Machine-learning estimates, not calculations

P21212 Pd7Se4(010)/Pm-3m ruthenium aluminide (110) by ML-estimated r2SCAN+rVV10 -> work of interfacial separation 3 J m-2
F-43m cadmium telluride (110)/P42/mnm nickel fluoride (110) by ML-estimated r2SCAN+rVV10 -> work of interfacial separation 0.6 J m-2
I-4 zinc aluminum selenide (100)/P21/m zirconium triselenide (001) by ML-estimated r2SCAN+rVV10 -> work of interfacial separation 0.2 J m-2
Fm-3m Al(111) on P63/mmc Ru(10-11) by ML-estimated r2SCAN+rVV10 -> work of interfacial separation 5.2 J m-2
Pmmn Ag3Sn(001)/P4/nmm zirconium silicon sulfide (001) by ML-estimated r2SCAN+rVV10 -> work of interfacial separation 0.6 J m-2
Pbcn FeAl3Si2(001) on Fm-3m TiN(100) by ML-estimated r2SCAN+rVV10 -> work of interfacial separation 2.1 J m-2
Fm-3m calcium(110)/Fd-3m LaRu2(110) by ML-estimated r2SCAN+rVV10 -> work of interfacial separation 2.2 J m-2
P-62m Pt2Ge(10-11)/Im-3m niobium(100) by ML-estimated r2SCAN+rVV10 -> work of interfacial separation 5 J m-2
Cmcm BaPdS2(110)/P42/nmc hafnium oxide (100) by ML-estimated r2SCAN+rVV10 -> work of interfacial separation 0.8 J m-2
Fd-3m ScNi2(110)/P63/mmc PtSn(10-10) by ML-estimated r2SCAN+rVV10 -> work of interfacial separation 2.9 J m-2
P-6m2 LiPd(0001) on P63/mcm Hf5Ge3(10-10) by ML-estimated r2SCAN+rVV10 -> work of interfacial separation 4 J m-2
Fm-3m potassium bromide (100)/Fm-3m sodium iodide (100) by ML-estimated r2SCAN+rVV10 -> work of interfacial separation 0.4 J m-2